Estimates for ideal, clean interfaces

Crystal & Method & Remark & W$_{sep}$ [J/m2] \\
\hline
Ir$_{2}$Si(010) (Pnma) on top of GdNbO$_{4}$(010) (C2/c) & surrogate r²SCAN+rVV10 & this method failed a lab check: work of separation & 1.11 \\
Hf$_{3}$Si$_{2}$(100) (P4/mbm) on top of Os(10-11) (P6$_{3}$/mmc) & surrogate r²SCAN+rVV10 & - & 5.19 \\
Pmc21 ScAlN2(010) [wurtzite (10-10)] on Pm-3m CsBr(110) & surrogate r²SCAN+rVV10 & - & 0.6 \\
HfW$_{2}$(111) (Fd-3m) on top of PtF$_{4}$(010) (Fdd2) & surrogate r²SCAN+rVV10 & this method failed a lab check: work of separation & 7.88 \\
ThNiSn(110) (F-43m) on top of BaTiO$_{3}$(110) (P4mm) & surrogate r²SCAN+rVV10 & - & 1.66 \\
P42/mnm MgF2(100) on R-3m RbLuSe2(10-14) & surrogate r²SCAN+rVV10 & - & 0.61 \\
TaN(10-11) (P-6m2) on top of CsCuO(110) (Cmcm) & surrogate r²SCAN+rVV10 & this method failed a lab check: work of separation & 0.46 \\
P41212 SiO2(100) on Pnma SnS(100) & surrogate r²SCAN+rVV10 & - & 1.18 \\
MgO(100) (Fm-3m) on top of Na$_{2}$PtO$_{2}$(010) (Immm) & surrogate r²SCAN+rVV10 & - & 0.65 \\
Fm-3m Ag(110) on Pa-3 PtAs2(100) & surrogate r²SCAN+rVV10 & this method failed a lab check: work of separation & 1.66 \\
Mo$_{2}$B(101) (I4/mcm) on top of Au(111) (Fm-3m) & surrogate r²SCAN+rVV10 & - & 3.28 \\
Na(110) on N-ended Ti3AlN(111) (antiperovskite structure) & surrogate r²SCAN+rVV10 & this method has passed no lab check, and failed one on pairs that react & 1.22 \\
TiTc(110) (Pm-3m) on top of ThRh$_{3}$(110) (Pm-3m) & surrogate r²SCAN+rVV10 & - & 4.59 \\
Nb$_{2}$B$_{3}$(010) (Cmcm) on top of NbAs(001) (I4$_{1}$md) & surrogate r²SCAN+rVV10 & - & 4.01 \\
Zr$_{3}$Si(100) (P4$_{2}$/n) on top of Si(100) (Fd-3m) & surrogate r²SCAN+rVV10 & this method failed a lab check: work of separation & 3.66 \\
PtSn(10-10) (P6$_{3}$/mmc) on top of InGaP$_{2}$(100) (P-4m2) [zincblende (110)] & surrogate r²SCAN+rVV10 & this method failed a lab check: work of separation & 1.74 \\